Values estimated by a neural network (not simulated directly):

With ML-r²SCAN, we obtain for a dilute Sn solute in Mo in Im-3m an E_sol relative to the pure solute element of 0.58 eV.

With ML-r²SCAN, we obtain for a (111)-oriented Zr3MoN surface in Cmcm a meta-GGA (r2SCAN) adsorption energy for *F of -3.00 eV.

Calculations on amorphous Si–Sc–Ti–O–N (20.5 at.% Si, 11.2 at.% Sc, 5.6 at.% Ti, 50.2 at.% O and 12.5 at.% N) with an ML model of a learned potential yield a ρ of 3.03 g/cm3.

Calculations on the interface of Ba0.5Pb0.5Ti0.75Ge0.25O3 with KNbxSb1−xO3 (x = 0.5) on K0.5Ag0.5NbO3(001) with an ML model of a dielectric-dependent hybrid+SOC (remark: this method failed a lab check) yield a CBM of KNb0.5Sb0.5O3 relative to Ba0.5Pb0.5Ti0.75Ge0.25O3 of 0.76 eV.

With an ML model of a learned potential, we obtain for amorphous Si–Mg–Ti–O (24.1 at.% Si, 11.1 at.% Mg, 1.9 at.% Ti and 63 at.% O) a ρ of 2.44 g/cm3.

Calculations on a titanium-on-terbium antisite in Tb₂Ti₄O₁₁ (terbium titanium oxide) in C2/c, No. 15 with ML-HSE06 (remark: further charges may be stable; 4f levels left out) yield a (−1/0) acceptor level above the valence band of 4.28 eV.

With ML-r2SCAN with hybrid band edges, we obtain for amorphous Zr0.8Y0.2O1.9 on top of Si (remark: a learned potential made the glass; this method failed a lab check) an electron injection barrier of 1.25 eV.

Calculations on SrNiF4 in I4/mcm with ML-r²SCAN (remark: without LO-TO splitting) yield a highest optical phonon frequency at Γ of 497 cm^-1.

With ML-r²SCAN, we obtain for Te and Y on each other's sites in Y6N3Te2 in C2/m (charge: 0) an energy required to interchange two atoms on nearby lattice sites of 6.61 eV.

Calculations on Zr6MnP2 in P-62m with ML-r²SCAN yield a plasma frequency of 2.20 eV.

Calculations on Sr6InGaCo11O26 in P21/c with ML-r2SCAN+U yield a mh* of 10.1 m_e.

Calculations on a (10-10)-oriented hcp lutetium surface with ML-r²SCAN yield a meta-GGA (r2SCAN) adsorption energy for *H of -1.15 eV.